Machine-learning estimates, not calculations

{"formula": "c-Si", "case": "1NN complex of interstitial Co with the Fe interstitial", "xc": "ML-predicted HSE06", "remark": "shallow levels aren't counted", "+1/0 level, VBM-referenced [eV]": 1.02}
{"formula": "4H-SiC", "sg": "P63mc", "case": "V_C vacancy beside a P atom occupying a C site", "xc": "estimated HSE06", "remark": "shallow levels aren't counted", "transition level above valence band (+1/0) [eV]": 2.06}
{"formula": "β-Ga2O3", "case": "nearest-neighbour pair of Lu occupying one Ga site and substitutional Fe on the Ga site", "xc": "ML-predicted HSE06", "remark": "shallow levels aren't counted", "E(0/-1) − E_VBM [eV]": 3.73}
{"formula": "monoclinic HfO2", "case": "nearest-neighbour pair of N at an interstitial site and interstitial Cu", "xc": "estimated HSE06", "remark": "shallow levels aren't counted", "location of ε(-2/-4) above the valence band edge [eV]": 5.5}
{"formula": "rutile GeO2", "sg": "P42/mnm", "case": "Fe_Ge-N_O complex", "xc": "ML-HSE06", "remark": "shallow levels aren't counted", "(+1/0) level measured from the valence band maximum [eV]": 0.94}
{"formula": "h-BN", "case": "interstitial Li atom immediately neighbouring an interstitial Cr atom", "xc": "estimated HSE06", "remark": "shallow levels aren't counted", "thermodynamic charge transition level (+3/+2) from the valence band [eV]": 0.79}
{"formula": "wurtzite ZnO", "case": "single Nb atom replacing Zn in the first coordination shell of the Li-on-Zn substitution", "xc": "ML-predicted HSE06", "remark": "shallow levels aren't counted", "transition level above valence band (+1/0) [eV]": 2.49}
{"formula": "rutile TiO2", "sg": "P42/mnm", "case": "complex of the Ga_Ti substitutional defect and the Fe-on-Ti substitution at nearest-neighbour separation", "xc": "ML-predicted HSE06", "remark": "shallow levels aren't counted", "ε(0/-1) referenced to the valence band edge [eV]": 0.79}
{"formula": "zircon, ZrSiO4", "case": "F on the O sublattice directly beside the F-on-O substitution", "xc": "ML-estimated HSE06", "remark": "shallow levels aren't counted", "ε(+2/0) referenced to the valence band edge [eV]": 4.74}
{"formula": "α-quartz SiO2", "sg": "P3221", "case": "As_Si-Na_i complex", "xc": "ML-predicted HSE06", "remark": "shallow levels aren't counted", "location of ε(0/-2) above the valence band edge [eV]": 7.19}
{"formula": "HfSiO4", "sg": "I41/amd", "case": "Si occupying one Hf site with W substituting for Si as its nearest neighbour", "xc": "ML-HSE06", "remark": "shallow levels aren't counted", "-3/-4 thermodynamic level (from VBM) [eV]": 6.91}
{"formula": "β-Si3N4", "case": "C on the N site next to Mg at a Si site", "xc": "ML-estimated HSE06", "remark": "shallow levels aren't counted", "thermodynamic charge transition level (+2/+1) from the valence band [eV]": 0.76}
{"formula": "rutile SnO2", "case": "P-on-O substitution paired with Na substituting for Sn at nearest-neighbour distance", "xc": "surrogate HSE06", "remark": "shallow levels aren't counted", "transition level for +2/+1 relative to the VBM [eV]": 2.04}
{"formula": "bixbyite In2O3", "case": "nearest-neighbour pair of a single Cr interstitial and the In monovacancy", "xc": "ML-HSE06", "remark": "shallow levels aren't counted", "position of the +1/0 level above the VBM [eV]": 1.85}
{"formula": "monoclinic ZrO2", "case": "interstitial Cu next to interstitial O", "xc": "surrogate HSE06", "remark": "shallow levels aren't counted", "position of the +2/0 level above the VBM [eV]": 1.95}
{"formula": "wurtzite GaN", "sg": "P63mc", "case": "complex of substitutional Mn on the Ga site and substitutional P on the N site at nearest-neighbour separation", "xc": "ML-estimated HSE06", "remark": "shallow levels aren't counted", "+1/0 charge-state transition energy above the VBM [eV]": 1.03}
{"formula": "zinc-blende InP", "sg": "F-43m", "case": "nearest-neighbour configuration of an extra Na atom between lattice sites and one P atom in place of a host In atom", "xc": "surrogate HSE06", "remark": "shallow levels aren't counted", "transition level above valence band (+3/+2) [eV]": 0.49}
{"formula": "AlN", "case": "complex formed by the vanadium interstitial and a tellurium substitutional on nitrogen", "xc": "estimated DFT-HSE06", "remark": "shallow levels aren't counted", "transition level above valence band (0/-1) [eV]": 5.46}
{"formula": "2H-WSe2", "case": "La in place of one W atom next to a C interstitial", "xc": "estimated HSE06", "remark": "shallow levels aren't counted", "transition level for 0/-1 relative to the VBM [eV]": 1.07}
{"formula": "ceria (CeO2)", "sg": "Fm-3m", "case": "P_O-Li_i pair", "xc": "ML-HSE06", "remark": "shallow levels aren't counted", "+8/+6 charge-state transition energy above the VBM [eV]": 1.11}
{"formula": "IGZO", "sg": "P2/m", "case": "vanadium in an interstitial position adjacent to H in an interstitial position, chemically ordered alloy", "xc": "ML-predicted HSE06", "remark": "shallow levels aren't counted", "E(3+/4+) - E_VBM [eV]": 1.41}
{"formula": "fluorite CaF2", "case": "Sc_Ca substitutional defect and a single F interstitial side by side", "xc": "ML-estimated HSE06", "remark": "shallow levels aren't counted", "+1/0 ionization level above the VBM [eV]": 1.33}
{"formula": "α-Al2O3", "case": "Li occupying one Al site with one K atom in place of a host Al atom as its nearest neighbour", "xc": "ML-estimated HSE06", "remark": "shallow levels aren't counted", "ε(0/-1) − E_V [eV]": 1.88}
{"formula": "Hf0.5Zr0.5O2 in hafnia's polar orthorhombic form, with Hf and Zr in alternate (001) planes", "case": "As on the Zr site next to Si in place of one Zr atom", "xc": "ML-HSE06", "remark": "shallow levels aren't counted", "ε(+1/-1) referenced to the valence band edge [eV]": 3.49}
{"formula": "B1 MgO", "case": "nearest-neighbor pair of a Ga_Mg substitution and Fe in place of one Mg atom", "xc": "estimated HSE06", "remark": "shallow levels aren't counted", "transition level above valence band (+1/-1) [eV]": 5.51}
{"formula": "wurtzite BeO", "case": "nearest-neighbor pair of a chlorine atom at an interstitial site and a C_O substitution", "xc": "ML-estimated HSE06", "remark": "shallow levels aren't counted", "E(+1/0) − E_VBM [eV]": 3.41}
{"formula": "zinc-blende SiGe", "case": "S on Ge's site next to interstitial H, an ordered alloy", "xc": "estimated HSE06", "remark": "shallow levels aren't counted", "0/-1 ionization level above the VBM [eV]": 1.05}